Rough figures, taken from calculations and perturbed at random

When the F_O-Sr_Hf pair in monoclinic HfO2 (space group P21/c) is calculated with approximate HSE06 (remark: the host may rearrange around F_O–Sr_Hf(+1); the host may rearrange around Sr_Hf(0)), the association energy for F_O(+1) + Sr_Hf(0) → F_O–Sr_Hf(+1) is 0.76 eV.